Surrogate-model predictions

sapphire (Al2O3), pair made of a phosphorus atom occupying an oxygen lattice site and a lithium interstitial defect / ML-predicted HSE06 / binding energy for neutral pair from neutral constituents (energy released on pairing) 5.19 eV
o-HfO2 (space group Pca21), pair made of a molybdenum atom occupying a hafnium lattice site and an yttrium atom occupying a hafnium lattice site / estimated HSE06 / binding energy for (Mo_Hf–Y_Hf)[7−] from Mo_Hf[6−] + Y_Hf[−] (energy released on pairing) -0.57 eV